At the ML-r²SCAN level, ZnBeMg₃ (R3̄m, No. 166) shows a plasma energy of 5.75 eV.

According to ML-r²SCAN, Pt₅Rh₂Co (Fmmm, No. 69) has a plasma energy of 5.52 eV.

At the ML-r²SCAN level, Al₂AgIr₂MnTi₂ (P4̄m2, No. 115) shows a plasma energy of 2.89 eV.

At the ML-r2SCAN+rVV10 level, Ti₃LiS₆ (P3̄m1, No. 164) shows a plasma energy of 2.36 eV.

According to ML-r²SCAN, ZnAg₂Cs₃F₉ (P4/mmm, No. 123) has a plasma energy of 1.95 eV.

At the ML-r²SCAN level, ZnPtY₂ (P4/mmm, No. 123) shows a plasma energy of 4.78 eV.

At the ML-r²SCAN level, CaGe₂ (Cmcm, No. 63) shows an intraband plasma energy at the r2SCAN level of 4.90 eV.

At the ML-r²SCAN level, Zn₆Ni₁₁Th₂ (R3̄m, No. 166) shows a plasma energy of 2.79 eV.

According to ML-r²SCAN, ZrTi₃O (Cm, No. 8) has a plasma energy of 2.06 eV.

According to ML-r²SCAN, In₃AuTa₄ (P4/mmm, No. 123) has a plasma energy of 4.43 eV.

According to ML-r²SCAN, Zn₃Fe (Pm3̄m, No. 221) has a plasma energy of 4.45 eV.

According to ML-r²SCAN, AlCuNiHf (I4̄2m, No. 121) has a plasma energy of 3.20 eV.

At the ML-r²SCAN level, Zn₂AgBa₅ (I4/mcm, No. 140) shows a plasma energy of 1.76 eV.

At the ML-r²SCAN level, Sr₈Fe₁₂Cu₃Si₁₁Pt₆ (P4mm, No. 99) shows a plasma energy of 2.00 eV.

At the ML-r²SCAN level, IrNiFeMo (I2₁2₁2₁, No. 24) shows a plasma energy of 3.59 eV.

At the ML-r2SCAN+rVV10 level, GaY₈Ge₃Se₄ (R3̄m, No. 166) shows a plasma energy of 2.22 eV.